Estimates for ideal, clean interfaces

TiN(001) on MoC(10−11) (tungsten carbide structure) / surrogate r2SCAN+rVV10 (remark: this method has passed no lab check, and failed one on pairs that react) / work of separation: 2.37 J m-2
aluminum(100)/LaMg(100) / surrogate r2SCAN+rVV10 / work of separation: 2.21 J m-2
FeNi3(110)/ruthenium diboride (110) / surrogate r2SCAN+rVV10 / work of separation: 3.92 J m-2
Ni(111) on TaSi2(11−21) (C40 structure) / surrogate r2SCAN+rVV10 (remark: this method has passed no lab check, and failed one on pairs that react) / work of separation: 4.46 J m-2
beryllium selenide (110)/rhombohedral lanthanum aluminate (10-14) / surrogate r2SCAN+rVV10 / work of separation: 2 J m-2
lutetium(10-10)/KLaO2(10-14) / surrogate r2SCAN+rVV10 (remark: this method failed a lab check: work of separation) / work of separation: 1.05 J m-2
iron monostannide (20-21)/rhenium(10-11) / surrogate r2SCAN+rVV10 / work of separation: 3.94 J m-2
lanthanum dihydride (111)/KYS2(0001) / surrogate r2SCAN+rVV10 (remark: this method failed a lab check: work of separation) / work of separation: 0.23 J m-2
Zr5Te6(11-20)/rubidium hexachloroplumbate (110) / surrogate r2SCAN+rVV10 (remark: this method failed a lab check: work of separation) / work of separation: 1.72 J m-2
copper(111)/AuSn4(001) / surrogate r2SCAN+rVV10 / work of separation: 1.95 J m-2
ceria(110)/neodymium scandate (100) / surrogate r2SCAN+rVV10 / work of separation: 1.91 J m-2
HfW2(100)/diyttrium carbide (0001) / surrogate r2SCAN+rVV10 / work of separation: 2.81 J m-2
zirconium digermanide (021)/thorium dioxide (110) / surrogate r2SCAN+rVV10 (remark: this method failed a lab check: work of separation) / work of separation: 0.67 J m-2
Pm-3m MgPd(110) on Fm-3m BaS(100) / surrogate r2SCAN+rVV10 (remark: this method failed a lab check: work of separation) / work of separation: 0.98 J m-2
scandium monoselenide (100)/potassium sulfate (001) / surrogate r2SCAN+rVV10 (remark: this method failed a lab check: work of separation) / work of separation: 0.33 J m-2
cobalt disilicide (111)/NbIr(101) / surrogate r2SCAN+rVV10 / work of separation: 4.02 J m-2